ML-r2SCAN+rVV10 predicts that the silicon–sulfur anti-site defect pair in ZnSi8Ag2S18 [I422, no. 97] (charge: 0) has an energy to exchange two nearby atoms of 4.55 eV. ML-r2SCAN meta-GGA gives the tin–rhodium anti-site defect pair in Rh3Ni3Sn4 [I-43d, no. 220] (charge: 0) an energy to exchange two nearby atoms of 2.07 eV. ML-r2SCAN meta-GGA gives the rhodium–lanthanum anti-site defect pair in LaRh3Al [Pm-3m, no. 221] (charge: 0) an energy to exchange two nearby atoms of 4.85 eV. ML-r2SCAN meta-GGA gives the scandium–palladium anti-site defect pair in YScPd2 [P4/mmm, no. 123] (charge: 0) an energy to exchange two nearby atoms of 1.80 eV. ML-r2SCAN+rVV10 gives the barium–chromium anti-site defect pair in BaCr2Te4 [P4bm, no. 100] (charge: 0) an energy to exchange two nearby atoms of 3.30 eV. ML-r2SCAN meta-GGA gives the calcium–tungsten anti-site defect pair in CaWO4 [P-1, no. 2] (charge: 0) an energy to exchange two nearby atoms of 5.17 eV. ML-r2SCAN meta-GGA predicts that the calcium–magnesium anti-site defect pair in CaMg5O6 [P2, no. 3] (charge: 0) has an energy to exchange two nearby atoms of 0.07 eV. ML-r2SCAN+rVV10 gives the rhodium–yttrium anti-site defect pair in YRhZn4 [F-43m, no. 216] (charge: 0) an energy to exchange two nearby atoms of 3.16 eV. ML-r2SCAN+rVV10 gives the germanium–silicon anti-site defect pair in Zn2GeSiAs4 [I-4, no. 82] (charge: 0) an energy to exchange two nearby atoms of 0.01 eV. ML-r2SCAN meta-GGA predicts that the gallium–thallium anti-site defect pair in TlGaF4 [C2/c, no. 15] (charge: 0) has an energy to exchange two nearby atoms of 2.65 eV. ML-r2SCAN meta-GGA gives the boron–niobium anti-site defect pair in NbB2 [P6/mmm, no. 191] (charge: 0) an energy to exchange two nearby atoms of 9.60 eV. ML-r2SCAN meta-GGA gives the aluminum–platinum anti-site defect pair in Pt2Al3 [P-3m1, no. 164] (charge: 0) an energy to exchange two nearby atoms of 2.84 eV. ML-r2SCAN+rVV10 predicts that the cadmium–zinc anti-site defect pair in CaSc2ZnCdS6 [Pbcn, no. 60] (charge: 0) has an energy to exchange two nearby atoms of 0.16 eV. ML-r2SCAN meta-GGA predicts that the mercury–zinc anti-site defect pair in HgZnPdF6 [P-31c, no. 163] (charge: 0) has an energy to exchange two nearby atoms of 0.65 eV. ML-r2SCAN meta-GGA gives Ga and In on each other's sites in InGaAs2 [I-42d] (charge: 0) an energy to exchange two nearby atoms of 0.09 eV. ML-r2SCAN+rVV10 predicts that the bismuth–indium anti-site defect pair in Bi2In4Te9 [P21/m, no. 11] (charge: 0) has an energy to exchange two nearby atoms of 0.39 eV.